Output of a DFT surrogate

When a (26-1)-oriented surface of ordered NaAl0.5Ga0.5SeO [C2] is calculated with ML-r²SCAN+rVV10, the IP is 5.23 eV.

When a (100)-oriented surface of IrPS [P213] is calculated with ML-r2SCAN, the IP is 5.27 eV.